crystal & symmetry & method & volume per atom [Å³ per atom] \\
\hline
lead cadmium chloride PbCd2Cl6 & P-31m, #162 & ML-r2SCAN meta-GGA & 27.9 \\